# ML estimates for materials that may not exist (not simulated directly)

## Ca₃ZrNb₂Ga₁₁Ag₂ (space group Pmmn)
ML-r2SCAN results
bulk modulus: 84 GPa

## Ti₄Nb₃FeMoOs₃ (space group Imma)
ML-r2SCAN results
bulk modulus: 219 GPa

## Ca₅In₆Mg₆ (space group Im-3m)
ML-r2SCAN results
bulk modulus: 38 GPa

## Ca₂VWO₆ (space group P2₁/c)
ML-r2SCAN results
bulk modulus: 179 GPa

## MgZn₃Te₂Se₂ (space group P6₃/mmc)
ML-r2SCAN+rVV10 results
bulk modulus: 55 GPa

## Sc₃Tl₅Te₂As₂ (space group Cmm2)
ML-r2SCAN results
bulk modulus: 38 GPa

## Na₂Co(SeO₄)₂·2H₂O (space group P-1)
ML-r2SCAN+U results
bulk modulus: 46 GPa

## GaIrSi (space group Pnma)
ML-r2SCAN results
bulk modulus: 176 GPa

## RbK₂VSe₃S (space group Pnma)
ML-r2SCAN+rVV10 results
bulk modulus: 20 GPa

## La₂RuZn₄ (space group P4/nmm)
ML-r2SCAN results
bulk modulus: 72 GPa

## RbAlP₂S₇ (space group C2)
ML-r2SCAN+rVV10 results
bulk modulus: 22 GPa

## Ca₂Rh₂Al₃ (space group C2/m)
ML-r2SCAN results
bulk modulus: 81 GPa

## Sr₇Ca₇Mn₂Ge₂Pd₂ (space group Fm-3m)
ML-r2SCAN results
bulk modulus: 28 GPa

## Ba2TeOs2OF16 (space group R-3m)
ML-r2SCAN+rVV10 results
bulk modulus: 37 GPa

## Pb₄Se₃O₅ (space group R3m)
ML-r2SCAN+rVV10 results
bulk modulus: 40 GPa

## Ba₂Sr₂AlZn₂Ga (space group P2/m)
ML-r2SCAN+rVV10 results
bulk modulus: 24 GPa

## ScZn₂C (space group R-3m)
ML-r2SCAN results
bulk modulus: 106 GPa

## RbFeP₃O₉ (space group P1)
ML-r2SCAN+U results
bulk modulus: 42 GPa

## V₂Os₇C (space group R3m)
ML-r2SCAN results
bulk modulus: 363 GPa

## Si₂RhS₄ (space group Imm2)
ML-r2SCAN results
bulk modulus: 39 GPa

## Zr₆NiAg₂ (space group C2/c)
ML-r2SCAN results
bulk modulus: 106 GPa

## Sm₃FeRh₄O₁₂ (space group Ibca)
ML-r2SCAN results
bulk modulus: 201 GPa

## Na₅V₃Ni₅As₂O₂₀ (space group P4₂nm)
ML-r2SCAN+U results
bulk modulus: 109 GPa

## KBa₂Y₄Ta₄O₁₃ (space group P4mm)
ML-r2SCAN results
bulk modulus: 156 GPa